All values below are estimates from a machine-learned model of what the named method would give, not calculations or measurements. Some random noise has been added.

With exchange and correlation described by surrogate r2SCAN+rVV10, the relaxed interfacial work of separation for Rh(001) on LaPO4(010) (monazite structure) with S at 0.25 monolayer coverage between them (remark: this method failed a lab check: a work of adhesion's change between two substrates) is 0.6 J/m².
Density functional theory with surrogate r2SCAN+rVV10 puts the relaxed separation work (lower of the values for leaving the impurity on the film or on the substrate) for the Pb(001)/LiNbO3(11-20) (lithium niobate structure) interface with O at 0.86 monolayer coverage (remark: this method failed a lab check: a work of adhesion's change between two substrates) at 0.42 J/m².
Density functional theory with surrogate r2SCAN+rVV10 puts the relaxed work of separation for a layer of Rh(111) on a substrate of WO3(010) (monoclinic tungsten trioxide structure) with C at 0.59 monolayer coverage sandwiched between them (remark: this method failed a lab check: a work of adhesion's change between two substrates) at 0.7 J/m².
With the surrogate r2SCAN+rVV10 functional, the relaxed interfacial work of separation for a film of Na(110) on bixbyite-type Sc2O3(110) with H at 1.42 monolayer coverage at the interface (remark: this method failed a lab check: a work of adhesion's change between two substrates) works out to 0.92 J/m2.
Based on surrogate r2SCAN+rVV10, the separation energy per unit area (after relaxation, impurity kept on the side that minimizes the energy) for the Sb(0001)/Hf-ended aluminium diboride-type HfB2(0001) junction incorporating an amount of B equivalent to 2.00 ML (remark: this method has passed no lab check, and failed one on pairs that react) is estimated at about 1.2 J/m².
[surrogate r2SCAN+rVV10] The relaxed work of separation (impurity left on the energetically preferred surface) for an overlayer of Cu(001) on N-ended tungsten carbide-type TaN(10-12) with C at 13.9 atoms per nm² at the buried interface (remark: this method has passed no lab check, and failed one on pairs that react) is 1.8 J/m2.
Method: surrogate r2SCAN+rVV10; property: relaxed separation work (lower of the values for leaving the impurity on the film or on the substrate); structure: the interface between Co(0001) and WSi2(001) (molybdenum disilicide structure) containing O impurities at 4.9e14 cm⁻² (remark: this method has passed no lab check, and failed one on pairs that react); value: 2.3 J/m2.
With the surrogate r2SCAN+rVV10 functional, the work of separation for the interface between Sb(0001) and B-ended ZrB2(0001) (aluminium diboride structure) containing Cl at 8.7 atoms per nm² (remark: this method has passed no lab check, and failed one on pairs that react) works out to 0.7 J/m2.
According to surrogate r2SCAN+rVV10, the relaxed work of separation (impurity left on the energetically preferred surface) for Pt(001)/Re-ended ReB2(0001) (rhenium diboride structure) with C at a coverage of 0.55 ML between film and substrate (remark: this method has passed no lab check, and failed one on pairs that react) equals 4.2 J/m2.
